README: all listed values are machine-learned estimates of what the stated method would give and should not be cited as calculations or measurements. Some random noise has been added.

ML-estimated HSE06 | Ge (Fd-3m) containing an interstitial C atom attached to the vacancy-centred SV cluster (remark: all defects neutral) | stepwise interstitial binding energy | 3.18 eV
Method: ML-estimated r2SCAN; property: dopant segregation energy; structure: the W_i defect at the interface between Hf5Ge3 and Si(111) (remark: an idealized interface); value: -3.0 eV.
ML-estimated HSE06 predicts the pairwise binding energy for fluorite CaF2 with one O atom in place of a host F atom sitting right next to Zn at an interstitial site (remark: all defects neutral) to be 5.8 eV.
Density functional theory with ML-estimated r2SCAN puts the segregation energy (dopant energy at the best interface site minus that inside the semiconductor) for Sc at an interstitial site at the interface between ScGe and Si(110) (remark: an idealized interface) at -2.5 eV.
The ML-estimated HSE06 neutral-pair binding energy (positive when the pair is more stable than its separate neutral parts) for the Ru interstitial and the Ru-on-Be substitution side by side in BeO (P63mc) is 0.7 eV.
The ML-estimated r2SCAN number for the work of separation (relaxed separated slabs minus the joined interface, per unit area, with the impurity on its preferred side) of an interface holding 1.3e15 atoms/cm² of O between In(101) and Al-ended 211 MAX-type Ti2AlN(0001) (remark: not checked against measurements) is about 0.0 J/m².
The trap binding energy (last interstitial only, all species neutral, positive if trapped) obtained with ML-estimated HSE06 for the complex formed when the Ru_i defect joins the Sn2V cluster in silicon is 2.57 eV.
Property: segregation energy (minimum dopant energy over interface sites minus its energy within the semiconductor); system: the Sb_Si substitutional defect at the buried interface of Cr-covered SiGe(110) (remark: an idealized interface); ML-estimated r2SCAN value: -0.6 eV.
Going by ML-estimated HSE06, the binding energy (separated minus paired, all defects neutral) for the nearest-neighbour configuration of Ca occupying one Hf site and a single Mn interstitial in monoclinic HfO2 should be about 5.7 eV.
Entry for the B_i defect sitting between the NbS film and the Si(001) surface (remark: an idealized interface): ML-estimated r2SCAN energy of segregation (dopant at the optimal interface site minus dopant in the semiconductor) = -3.2 eV.
For the Na_i defect added to the vacancy-centred Mg4V cluster in germanium (remark: all defects neutral), we find the ML-estimated HSE06 binding energy of the added interstitial to be about 0.8 eV.
ML-estimated HSE06 defect-pair binding energy (all species neutral, positive for attraction) for a pair of adjacent defects in SiGe (F-43m) comprising the P_Ge substitutional defect and a single Br atom replacing Ge: about 0.6 eV.
ML-estimated r2SCAN+rVV10 predicts the work of separation (relaxed separated slabs minus the joined interface, per unit area, with the impurity on its preferred side) for Al3Sc(111) bonded to α-cristobalite-type SiO2(001) with 3/4 ML of C in between (remark: this method failed a lab check: a work of adhesion's change between two substrates) to be about 2.14 J/m².
The short answer is that the ML-estimated r2SCAN segregation energy (energy change on moving the dopant from inside the semiconductor to its most stable interface site) for N substituting for Si in the interfacial region of RhGe (MnP type)/Si(001) (remark: an idealized interface) is about -2.01 eV.
Applied to the 1NN complex of the Au_i defect with substitutional Nb on the Si site in SiGe, ordered as zinc blende (the real alloy is random) (remark: all defects neutral), ML-estimated HSE06 gives the defect-pair binding energy as about 1.3 eV.
